Estimates, from a fitted model

Table. ML-estimated forbidden gap [electron-volts].
Cs<sub>3</sub>Ag<sub>9</sub>(PS<sub>4</sub>)<sub>4</sub> is 2.7
KTbSe<sub>2</sub> is 3.0
ZnCdO2 is 2.7
Zr<sub>0.9</sub>Hf<sub>0.1</sub>F<sub>4</sub> is 8.2
Nd<sub>2</sub>Fe<sub>4</sub>SiO<sub>10</sub> is 2.0
EuScCuSe<sub>3</sub> is 1.4
InLiS<sub>1.5</sub>Se<sub>0.5</sub> is 3.2
TlHoS<sub>2</sub> is 2.0
Dy<sub>2</sub>Hf<sub>2</sub>WO<sub>10</sub> is 3.8
Ga<sub>3</sub>LuSe<sub>6</sub> is 2.2
CsScS<sub>2</sub>O<sub>6</sub> is 5.5
Sr3S2Au is 2.0
Bi3Se2BrO11 is 3.4
NbPO4 is 3.1
KScSe<sub>2</sub> (R-3m, #166) is 2.5
Li<sub>2</sub>V<sub>3</sub>Bi<sub>4</sub>O<sub>12</sub> is 1.6